Estimates for ideal, clean interfaces

compound	method	remark	result
P6_3/mmc Ti3AlC2(0001)/Im-3m Nb(111)	ML-predicted r²SCAN+rVV10	-	work of separation (WoS) 3.74 J/m2
R-3m BaTiF6(10-10)/P-42_1m AgYTe2(001)	ML-predicted r²SCAN+rVV10	-	work of separation (WoS) 0.62 J/m2
RuAl(110) deposited on YB-ended aluminium diboride-type YB2(11−21)	ML-predicted r²SCAN+rVV10	this method has passed no lab check, and failed one on pairs that react	interfacial cleavage energy 3.85 J/m2
CoAl(110) on Ru-ended RuSi(111) (caesium chloride structure)	ML-predicted r²SCAN+rVV10	this method has passed no lab check, and failed one on pairs that react	interfacial cleavage energy 3.58 J/m2
P4_2/mnm CoF2(100)/Fm-3m PbS(100)	ML-predicted r²SCAN+rVV10	-	work of separation (WoS) 0.35 J/m2
P42/mnm IrO2(110) on P-4m2 HgCdTe2(100) [zincblende (110)]	ML-predicted r²SCAN+rVV10	this method failed a lab check: work of separation	work of separation (WoS) 1.44 J/m2
Pm-3m RuAl(100) on Imma Zn2SnO4(010) [spinel (110)]	ML-predicted r²SCAN+rVV10	this method failed a lab check: work of separation	work of separation (WoS) 3.6 J/m2
Fm-3m Co2FeSi(100) on I41/amd Mo2N(001)	ML-predicted r²SCAN+rVV10	-	work of separation (WoS) 4.1 J/m2
Fm-3m Au(111)/P6_3/mmc Re(0001)	ML-predicted r²SCAN+rVV10	-	work of separation (WoS) 3.16 J/m2
Imma BaAg2(112) on P4/mbm Nb3B2(110)	ML-predicted r²SCAN+rVV10	-	work of separation (WoS) 2.37 J/m2
P-6m2 LiPd(0001)/Fm-3m Ca(111)	ML-predicted r²SCAN+rVV10	-	work of separation (WoS) 2.8 J/m2
I4_1md NbP(101)/Pm-3m Pd3Sn(100)	ML-predicted r²SCAN+rVV10	-	work of separation (WoS) 3.69 J/m2